Estimated by a model fitted to DFT

hexagonal boron nitride, nearest-neighbor $\mathrm{F_{i}}$–$\mathrm{Si_{B}}$ pair | ML-estimated HSE (remark: shallow levels aren't counted) | E(0/2-) - E$_{VBM}$ 4.78 eV
zinc-blende ZnSe (F$\bar{4}$3m, no. 216), vacancy-mediated Nb diffusion on the Zn sublattice, charge state 0 | ML-r²SCAN | migration barrier 1.67 eV
4H-SiC (P63mc), S on C's site next to interstitial Ni | ML-HSE | binding energy ($\mathrm{S_{C}}^{0}$ + $\mathrm{Ni_{i}}^{0}$ → ($\mathrm{S_{C}}$–$\mathrm{Ni_{i}}$)$^{0}$, energy cost of separating the pair) 1.01 eV
corundum (alumina), nearest-neighbor $\mathrm{Ti_{Al}}$–$\mathrm{Fe_{Al}}$ pair | ML-predicted HSE (remark: shallow levels aren't counted) | E(2+/+) - E$_{VBM}$ 0.69 eV
monoclinic hafnium oxide, nearest-neighbor $\mathrm{Y_{Hf}}$–$\mathrm{Mn_{Hf}}$ pair | estimated HSE | binding energy ($\mathrm{Mn_{Hf}}^{3-}$ + $\mathrm{Y_{Hf}}^{-}$ → ($\mathrm{Mn_{Hf}}$–$\mathrm{Y_{Hf}}$)$^{4-}$, energy cost of separating the pair) -0.55 eV
ZB gallium arsenide, nearest-neighbor $\mathrm{Fe_{i}}$–$\mathrm{Be_{Ga}}$ pair | surrogate HSE (remark: shallow levels aren't counted) | E$_{CBM}$ - E(0/-) 0.2 eV
alpha-quartz silica (P3$_2$21, no. 154), nearest-neighbor $\mathrm{K_{Si}}$–$\mathrm{Ga_{O}}$ pair | ML-HSE | binding energy ($\mathrm{Ga_{O}}^{0}$ + $\mathrm{K_{Si}}^{3-}$ → ($\mathrm{Ga_{O}}$–$\mathrm{K_{Si}}$)$^{3-}$, energy cost of separating the pair) 1.88 eV
WC-type tantalum nitride (P$\bar{6}$m2, no. 187), vacancy-mediated Cr diffusion on the N sublattice | ML-r²SCAN | migration barrier 4.51 eV
3C-gallium phosphide, nearest-neighbor $\mathrm{N_{i}}$–$\mathrm{Al_{Ga}}$ pair | ML-HSE (remark: shallow levels aren't counted) | E(+/0) - E$_{VBM}$ 0.43 eV
wurtzite beryllium oxide, nearest-neighbor $\mathrm{Zr_{Be}}$–$\mathrm{I_{O}}$ pair | ML-predicted HSE (remark: shallow levels aren't counted) | E(2+/+) - E$_{VBM}$ 5.07 eV
wurtzite ZnO (P63mc), P on Zn's site next to Sr on Zn's site | ML-predicted HSE | binding energy ($\mathrm{P_{Zn}}^{+}$ + $\mathrm{Sr_{Zn}}^{0}$ → ($\mathrm{P_{Zn}}$–$\mathrm{Sr_{Zn}}$)$^{+}$, energy cost of separating the pair) 0.36 eV
IGZO (InGaZnO$_4$) (P2/m, no. 10), nearest-neighbor $\mathrm{H_{i}}$–$\mathrm{Na_{Ga}}$ pair, ordered alloy phase | ML-estimated HSE | binding energy (p-type limit, E$_F$ = E$_v$, energy cost of separating the pair) 0.56 eV
alpha-tin monoxide, nearest-neighbor $\mathrm{Mn_{Sn}}$–$\mathrm{F_{O}}$ pair | ML-HSE (remark: shallow levels aren't counted) | E(+/0) - E$_{VBM}$ 0.27 eV
diamond-cubic carbon (Fd$\bar{3}$m, no. 227), Al diffusing interstitially, charge state 0 | estimated HSE | migration barrier 1.53 eV
hafnium silicate (HfSiO$_4$) (I4$_1$/amd, no. 141), nearest-neighbor $\mathrm{Ti_{Hf}}$–$\mathrm{Te_{O}}$ pair | ML-predicted HSE | binding energy ($\mathrm{Te_{O}}^{2+}$ + $\mathrm{Ti_{Hf}}^{0}$ → ($\mathrm{Te_{O}}$–$\mathrm{Ti_{Hf}}$)$^{2+}$, energy cost of separating the pair) 1.19 eV
sinoite (disilicon dinitride oxide), nearest-neighbor $\mathrm{O_{N}}$–$\mathrm{Ca_{Si}}$ pair | ML-predicted HSE | binding energy ($\mathrm{Ca_{Si}}^{2-}$ + $\mathrm{O_{N}}^{-}$ → ($\mathrm{Ca_{Si}}$–$\mathrm{O_{N}}$)$^{3-}$, energy cost of separating the pair) -0.05 eV